Estimates, from a fitted model

ML-estimated bandgap [electron-volts]
Mn2Si0.8Ge0.2O4: 4.82
Cu6Ti6H12O24: 2.78
Ni2.82Cd0.18TeO6: 2.71
Mo2ScEuLa4O15: 2.57
Fe0.25Al0.75H18Cl3O21: 4.40
Sn4Ba8Te15: 0.93
SrRbPSe4: 2.75
Ga2MgSiS6: 3.68
Li0.8Zn0.5Ge1.5In0.2N3: 3.19
Cu0.6Li0.4In5Se8: 1.29
Ba2Sc3PAg2O10: 3.56
NaMgP0.6As0.4: 1.54
Ag10InAs3S14: 1.72
Cd3.9Sn0.1O3Se: 1.79
AgZnErSe3 (C2/m, #12): 1.84
LaB0.9Si0.1S3: 2.95
CaLiAs (F-43m, #216): 1.73
MgCu2O2: 2.81
Cd8Eu4S15: 2.10
GdCu0.4Ag0.6S2: 2.14
Ba2PrInTe5: 1.36
Sm0.8Yb0.2AlO3: 4.43
Yb2CaSe4: 1.91
HgRb2S2: 3.05
Zn2NaBBr2O3: 5.88
NdHo3Fe2Se8: 0.82
KBr0.01F0.99: 10.27
Ba2As1.48Bi0.52Se5: 1.24
Be0.6Zn0.4O: 5.90
HgIn6Te10 (P3_221, #154): 0.99
CuKSe2: 1.18
V2Tl4Se11: 1.06